Estimates for ideal, clean interfaces

Calculations on the CsCl-type HoHg(100)/tetragonal MnIr(110) interface with ML-r2SCAN+rVV10 yield a work of separation of 3.53 J/m². Calculations on the tetragonal TaTe4(110)/tetragonal Sr4P2O(001) interface with ML-r2SCAN+rVV10 (remark: this method failed a lab check: work of separation) yield a work of separation of 0.81 J/m². With ML-r2SCAN+rVV10, we obtain for Pm-3m PdCu3(110) on Im-3m Fe(110) a work of separation of 3.74 J/m². With ML-r2SCAN+rVV10, we obtain for Pm-3m SrTl(111) on P3221 SiO2(01-11) (remark: this method failed a lab check: work of separation) a work of separation of 1.73 J/m². Calculations on C2/c Pd5B2(201) on Cmcm SrSn(010) with ML-r2SCAN+rVV10 yield a work of separation of 2.01 J/m². With ML-r2SCAN+rVV10, we obtain for the cubic TaIr3(111)/cubic LaRh2(111) interface a work of separation of 3.76 J/m². Calculations on Pm-3m TiIr3(111) on P6/mmm SrAg5(0001) with ML-r2SCAN+rVV10 yield a work of separation of 3.05 J/m². With ML-r2SCAN+rVV10, we obtain for the trigonal SrMg2Bi2(0001)/cubic InP(110) interface a work of separation of 0.85 J/m². Calculations on the trigonal HfTe2(0001)/chalcopyrite CuBS2(110) interface with ML-r2SCAN+rVV10 (remark: this method failed a lab check: work of separation) yield a work of separation of 0.32 J/m². With ML-r2SCAN+rVV10, we obtain for Pbcn W2C(010) on Pbcn V2C(110) a work of separation of 5.94 J/m². Calculations on Fm-3m CdF2(110) on R3c LiTaO3(11-20) with ML-r2SCAN+rVV10 yield a work of separation of 1.57 J/m². With ML-r2SCAN+rVV10, we obtain for the orthorhombic FeB(110)/hexagonal TaB2(10-11) interface a work of separation of 3.6 J/m². Calculations on Fm-3m HfB12(111) on Im-3m K(110) with ML-r2SCAN+rVV10 yield a work of separation of 1.62 J/m². With ML-r2SCAN+rVV10, we obtain for the monoclinic Pt6Si5(001)/orthorhombic BaAg2(112) interface a work of separation of 2.23 J/m². With ML-r2SCAN+rVV10, we obtain for P21/c LaVO4(001) on C2/c LuNbO4(010) a work of separation of 1.28 J/m². With ML-r2SCAN+rVV10, we obtain for the body-centered tetragonal In(001)/monoclinic Ir4Si5(001) interface a work of separation of 2.25 J/m².